# ML estimates for materials that may not exist

Ce2Zr8Al2Si4SbN (space group P4/mmm) | ML-PBEsol | ΔEf -0.85 eV atom⁻¹
triclinic RbCoTiS3 (space group P-1, no. 2) | ML-r2SCAN+rVV10 (remark: without LO-TO splitting) | ω_max(Γ) 398 cm⁻¹
rhombohedral LuInO3 (space group R-3, no. 148) | ML-r2SCAN | high-frequency dielectric constant ε∞ 4.11
CuCdRhAlTe4 (space group I-4), (103) surface | ML-r2SCAN+rVV10 | surface energy γ 0.55 J m-2
cubic LaN(100)/orthorhombic perovskite KNbO3(010) junction, fit 3 | ML-r2SCAN+rVV10 with HSE06 band edges | VBO (LaN − KNbO3) 3.01 eV
Bi2V4O13 (space group C2/c) | ML-r2SCAN+rVV10 | mh* 2.44 mₑ
trigonal CaBi2O6 (space group P321, no. 150) | ML-r2SCAN+U (remark: without LO-TO splitting) | ω_max(Γ) 639 cm⁻¹
Ca2TiCo2PdO8 (space group C2/c) | ML-r2SCAN | direction-averaged phonon thermal conductivity of the isotopically pure crystal at room temperature from the Boltzmann transport equation with r2SCAN 5.2 W/mK